At the ML-r²SCAN level, trigonal Y-Mg-In compound Y3MgIn2 [P-3m1, #164] shows an interband imaginary permittivity ε″ at 1 eV of 22.5. At the ML-r²SCAN level, Ca2Tb3Dy3Y12Ge2Se2 [Cm] shows an interband imaginary permittivity ε″ at 1 eV of 30.1. At the ML-r²SCAN level, rhombohedral MgScSiB3 [R32, #155] shows an interband imaginary permittivity ε″ at 1 eV of 17.9. At the ML-r²SCAN level, tetragonal ClRh4In2Ge4 [I-42m, #121] shows an interband imaginary permittivity ε″ at 1 eV of 15.4. According to ML-r²SCAN, YPd3Pt2 [Cmmm] has an interband imaginary permittivity ε″ at 1 eV of 38.2. According to ML-r²SCAN, Ca6ZnIn [I4/mmm] has an interband imaginary permittivity ε″ at 1 eV of 26.9. At the ML-r²SCAN level, hexagonal Ba-Ag-Ga compound BaAg2Ga5 [P-6m2, #187] shows an interband imaginary permittivity ε″ at 1 eV of 54.2. At the ML-r²SCAN level, hexagonal Ag6ScSb (silver scandium antimonide) [P-6m2, #187] shows an interband imaginary permittivity ε″ at 1 eV of 44.5. According to ML-r²SCAN, tetragonal Hf-Ta-Rh compound Hf5TaRh4 [P4/mmm, #123] has an interband imaginary permittivity ε″ at 1 eV of 38.8. According to ML-r²SCAN, monoclinic Ca-Cr-Cu-Ga compound CaCrCuGa [C2/m, #12] has an interband imaginary permittivity ε″ at 1 eV of 28.5. At the ML-r²SCAN level, Na4Th6Mg23P4 [P4mm] shows an interband imaginary permittivity ε″ at 1 eV of 46.3. At the ML-r²SCAN level, cubic La-Co-Rh-In compound LaCoRhIn [F-43m, #216] shows an interband imaginary permittivity ε″ at 1 eV of 34.6. According to ML-r²SCAN, monoclinic Ca-Mg-Al compound Ca5MgAl4 [C2/m, #12] has an interband imaginary permittivity ε″ at 1 eV of 33.5. At the ML-r²SCAN level, orthorhombic Sc-Ti-Co compound Sc3TiCo2 [Cmcm, #63] shows an interband imaginary permittivity ε″ at 1 eV of 32.5. At the ML-r²SCAN level, ErCrB4 [Pbam] shows an interband imaginary permittivity ε″ at 1 eV of 20.9. According to ML-r²SCAN, Sc2Ni6P3 [P-62m] has an interband imaginary permittivity ε″ at 1 eV of 37.5. At the ML-r²SCAN level, cubic Hf-Au-Zn compound HfAu2Zn [Fm-3m, #225] shows an interband imaginary permittivity ε″ at 1 eV of 30.5. According to ML-r²SCAN, tetragonal Y2SiPd4Ga3 [P-4m2, #115] has an interband imaginary permittivity ε″ at 1 eV of 37.4. According to ML-r²SCAN, orthorhombic YSc5V6Ru3Au6 [Cmc2_1, #36] has an interband imaginary permittivity ε″ at 1 eV of 39.6. At the ML-r²SCAN level, ZnIn5Si [C2/c] shows an interband imaginary permittivity ε″ at 1 eV of 81. According to ML-r²SCAN, cubic Ca-Pd-Ag compound Ca8Pd7Ag [Pm-3m, #221] has an interband imaginary permittivity ε″ at 1 eV of 42.3. At the ML-r²SCAN level, orthorhombic Mg2Si3 (magnesium silicide) [Cmcm, #63] shows an interband imaginary permittivity ε″ at 1 eV of 20.0. At the ML-r²SCAN+rVV10 level, orthorhombic BiSc2Se4 (bismuth scandium selenide) [Cmmm, #65] shows an interband imaginary permittivity ε″ at 1 eV of 0.66. At the ML-r²SCAN level, tetragonal Sr9Mg3Si16Ir8Pd8 [I4mm, #107] shows an interband imaginary permittivity ε″ at 1 eV of 32.2.